Surrogate-model predictions

Hf5Te4(110) grown on As2Te3(001) by estimated r2SCAN+rVV10 (remark: this method failed a lab check: work of separation) => work of separation 0.76 J/m²
Nb2Se(001) grown on RhSi(110) by estimated r2SCAN+rVV10 => work of separation 1.42 J/m²
Ru(10-10) grown on RuIn3(001) by estimated r2SCAN+rVV10 (remark: this method failed a lab check: work of separation) => work of separation 3.17 J/m²
Im-3m Nb(110) on Pnma IrGe(001) by estimated r2SCAN+rVV10 => work of separation 4.06 J/m²